Neural-network predictions for real and hypothetical materials (not calculations):

Task: estimate the ML-DFT-r2SCAN result for the (110) surface of YMnRh4 (F-43m).
Answer: surface formation energy 1.9 J m-2

Q: What does ML-r2SCAN on a learned potential's paths give for Ce migration by the vacancy mechanism in Ce3Os (Pnma) (path: the easiest)?
A: The migration barrier is 0.6 eV.

Task: estimate the ML-DFT-r2SCAN result for a Ta₂B contact to CdSe(0001̄).
Answer: interfacial energy per unit area (γ_int) 1.0 J m-2

Q: What does ML-r2SCAN+rVV10 give for C14H13NO7 (P21)?
A: The electron effective mass m* is 10 m_e.

Task: estimate the ML-DFT-r2SCAN result for LaTaGaC (P63mc).
Answer: estimated band gap Eg 0.0 eV

Q: What does ML-DFT-r2SCAN give for Fr₄PrTm₃O₈ (R3̄) (300 K)?
A: The lattice thermal conductivity without isotope scattering is 2.6 W/mK.

Q: What does ML-r2SCAN+rVV10 with HSE06 band edges give for PbS(100) with a CuAlSe₂(103) overlayer?
A: The barrier height for holes going from CuAlSe₂ to PbS is -0.4 eV.

Task: estimate the ML-DFT-r2SCAN result for Sc₃Mg₃Ag₂ (P4₂/mmc).
Answer: bulk elastic modulus 62 GPa

Task: estimate the ML-r2SCAN+rVV10 result for the K(110)/B-terminated ZrB₂(0001) interface (remark: this method failed a lab check).
Answer: interfacial cleavage energy 2.0 J m-2

Task: estimate the ML-DFT-HSE06 result for La₆RuTe₅ (C2/m).
Answer: estimated band gap Eg 0.0 eV

Q: What does ML-r2SCAN with HSE06 band edges give for V_W in strontium tungsten oxide (P2/c) (under the most favorable growth conditions for the defect) (remark: further charges may be stable)?
A: The defect formation energy at mid-gap is 5.6 eV.

Q: What does ML-r2SCAN+U give for AgBaCr3F12 (C2/c)?
A: The electron effective mass m* is 6 m_e.